Estimates, from a fitted model

# ML-estimated band gap [eV]; ML-estimated Debye θ [K]
Cs2Zn2.85Cd0.15S4 (Ibam), 3.8, 222
Mn1.9Ca0.1V2O7, 1.8, 418
La38O58Zn, 5.5, 354
KLaSe3, 1.8, 190
Ba3AlSb2.8As0.2, 0.80, 184
Bi2CoS4, 0.79, 202
Si0.95Ag0.05S2, 2.9, 267
Nd4Ni2.94Zn0.06O8 (I4/mmm), 1.0, 369
Mn0.94Al0.06O, 3.9, 504
Hg2NaCu3Te5, 0.56, 144
TlSbPbS1.57Se1.43, 0.9, 160
LaRbS3Zn, 3.4, 220
Li3SBr0.58I0.42, 4.4, 317
MnCd0.9Zn0.1Te2, 2.1, 164
Ba2Se0.94S0.06O, 3.1, 194
SmOF (P4/nmm), 6.1, 392
rhombohedral NiO0.98F0.02 (R-3m, no. 166), 3.8, 597
Eu0.25Sr0.75O, 2.3, 386
La0.5Lu0.5FeO3, 2.0, 453
PSe10Ta2Tl, 1.3, 150
Ti0.48Si0.52O2, 4.2, 709
Zn0.7Cd0.3O, 2.7, 353
Al0.45Cd0.5Sb0.5Te0.55, 1.7, 202
rhombohedral Ga0.1Al0.9Mo4S8 (R3m, no. 160), 0.66, 386